Predictions of a model fitted to DFT for real and hypothetical materials

Formula	Symmetry	Functional	Absorptive part ε_2 of the complex permittivity for 633 nm light
tetragonal Ca3Bi	I4/mmm	ML-r2SCAN	10
tetragonal TiAuCo6	P4/mmm	ML-r2SCAN	31
monoclinic Fe4NiIr5	C2/m	ML-r2SCAN	39
Mg2Pd5Ni5	C2/m	ML-r2SCAN	18
La3MgS4	R-3m	ML-r2SCAN+rVV10	3
tetragonal Ca6Mn4Ni3Ag3N5	I4mm	ML-r2SCAN	11
hexagonal La3Cu4Pd3Ru	P63/mmc	ML-r2SCAN	22
monoclinic Sc2InBi3Pt7	C2/m	ML-r2SCAN+rVV10	24
monoclinic Li3Ni4CrO8	C2/m	ML-r2SCAN+U	3
rhombohedral SnAsSe3	R-3m	ML-r2SCAN+rVV10	20
cubic BaAl5	Fm-3m	ML-r2SCAN	33
orthorhombic BaMgPt10	Pmmm	ML-r2SCAN	23
tetragonal Ba2Zn3AlSn4	P-4m2	ML-r2SCAN	25
monoclinic ZrAl12Zn3	C2/m	ML-r2SCAN	37
NiIrGe2	Pmn21	ML-r2SCAN	22
tetragonal CuAg2Zn3	P4/mmm	ML-r2SCAN	4
hexagonal SrLaNi8B2	P6/mmm	ML-r2SCAN	23
Zr4CuZn	P4/mcc	ML-r2SCAN	20
tetragonal PdAuCo5	P4/mmm	ML-r2SCAN	21
ZrNiRhPd	Pmmm	ML-r2SCAN	35
HfZr2Rh2PtMg3	Amm2	ML-r2SCAN	21
trigonal Sr3Pd2Zn2Au4	P-3m1	ML-r2SCAN	12
orthorhombic Ca2CoRuGe4	Amm2	ML-r2SCAN	12
tetragonal K5Li2Co4Ge3Te7	P4/nmm	ML-r2SCAN	6
orthorhombic Sc2TcCu	Pmma	ML-r2SCAN	17
monoclinic YBi2Cu2O4S2	C2/m	ML-r2SCAN+rVV10	2
orthorhombic Sc6IrIn5	Cmmm	ML-r2SCAN	19
rhombohedral GaTi4Se8	R-3m	ML-r2SCAN+rVV10	10
rhombohedral Sr2CaNi2Pt7	R-3m	ML-r2SCAN	22
orthorhombic YZrAg6	Pmm2	ML-r2SCAN	15
monoclinic RuSbAs	P2/m	ML-r2SCAN	12
cubic RuIrZnPd	F-43m	ML-r2SCAN	34